Output of a DFT surrogate for known or invented materials (not first-principles results):

- NbN(100)–1L-BiOI interface: ML-r²SCAN+rVV10 with HSE06 band edges (remark: this method failed a lab check) n-type SBH -0.77 eV
- a-Ga–Si–As–Te (23 at.% Ga, 31 at.% Si, 37 at.% As and 9 at.% Te): ML-r²SCAN+D3 (remark: a learned potential made the glass) estimated electronic gap not counting tail states 1.58 eV